## amorphous Mg57Si26Lu17 oxynitride with 12% N
ML-DFT-r2SCAN results
remark: a learned potential made the glass
formation energy: -2.71 eV/atom

## amorphous Ge27Sb3Te65Se5
ML-r²SCAN+D3 results
remark: a learned potential made the glass
formation energy: 0.04 eV/atom

## a-SiO2–Sc2O3 (91.3 mol% SiO2, 8.7 mol% Sc2O3)
ML-DFT-r2SCAN results
remark: a learned potential made the glass
formation energy: -3.01 eV/atom

## a-(Al2O3)0.493(SiO2)0.463(TiO2)0.045
ML-DFT-r2SCAN results
remark: a learned potential made the glass
formation energy: -3.05 eV/atom